- Ni2Ag2BPPd4(01-12) (R-3): ML-r²SCAN surface energy per unit area 1.34 J m-2
- CaAl2SiP4(001) (P-1): ML-r2SCAN+rVV10 surface energy per unit area 0.83 J m-2
- InAlO2(0001) (R-3m): ML-r2SCAN+rVV10 surface energy per unit area 0.86 J m-2
- SrMg2RuH8(0001) (P-3m1): ML-r²SCAN surface energy per unit area 0.54 J m-2